Rough figures, taken from calculations and perturbed at random

The 0 state of vacancy-assisted S on O sites (with V_O) in α-Al2O3 was studied in approximate r2SCAN (remark: At the highest saddle the closed shell isn't the lowest electronic state), where its rate-limiting migration barrier (within the (0 0 1) plane) equals 5.02 eV.